Surrogate-model predictions

With ML-estimated DFT-HSE06, we obtain for the C-Sn pair (C_Hf–Sn_Hf) in ferroelectric orthorhombic HfO2 (remark: shallow levels aren't counted) a (-2/-4) CTL above the VBM of 4.67 eV.

With estimated DFT-HSE06, we obtain for the As-Cu pair (As_Ge–Cu_i) in diamond-cubic Ge a binding energy of the complex for Fermi level at the conduction band minimum (energy cost of separating the pair) of 0.1 eV.

Calculations on the Mo-Co pair (Mo_W–Co_i) in 2H-WS2 with estimated DFT-HSE06 yield a binding energy of the complex for Fermi level at the conduction band minimum (energy cost of separating the pair) of -0.05 eV.

Calculations on the As-Ba pair (As_O–Ba_Zr) in monoclinic ZrO2 (space group P2_1/c, no. 14) with ML-DFT-HSE06 yield a binding energy of the complex for (As_O–Ba_Zr) (q = -3) formed from As_O (q = -1) + Ba_Zr (q = -2) (energy cost of separating the pair) of -0.13 eV.

With ML-estimated DFT-HSE06, we obtain for the N-Si pair (N_O–Si_Zn) in InGaZnO4 (space group P2/m, no. 10) (an ordered alloy) (remark: shallow levels aren't counted) a (+5/+4) CTL above the VBM of 0.05 eV.

Calculations on Si migration by the interstitial mechanism in Al2O3 (space group C2/m) (θ-phase, charge +2) with ML-estimated DFT-r2SCAN yield a migration barrier of 1 eV.

Calculations on v_Si-mediated Ti_Si diffusion in diamond-cubic Si (q=+1) with ML-predicted DFT-r2SCAN yield a migration barrier of 1.85 eV.

Calculations on Sr on Ti's site next to interstitial C in anatase TiO2 (space group I41/amd) with ML-predicted DFT-HSE06 (remark: shallow levels aren't counted) yield a (-1/-2) CTL above the VBM of 3.57 eV.

Calculations on the C-Cr pair (C_O–Cr_i) in bixbyite In2O3 (space group Ia-3, no. 206) with estimated DFT-HSE06 yield a binding energy of the complex for (C_O–Cr_i) (q = +2) formed from C_O (q = +2) + Cr_i (q = 0) (energy cost of separating the pair) of 1.3 eV.

Calculations on the P-Sb pair (P_Y–Sb_Y) in C-type Y2O3 with ML-predicted DFT-HSE06 yield a binding energy of the complex for neutral pair from neutral constituents (energy cost of separating the pair) of 1.13 eV.

With ML-DFT-HSE06, we obtain for interstitial Cr next to interstitial Cr in ZrSiO4 (space group I41/amd) (remark: shallow levels aren't counted) a (+2/+1) CTL above the VBM of 3.94 eV.

With ML-predicted DFT-HSE06, we obtain for S on N's site next to Y on Ga's site in wurtzite GaN (space group P63mc) a binding energy of the complex for Fermi level at the conduction band minimum (energy cost of separating the pair) of -0.15 eV.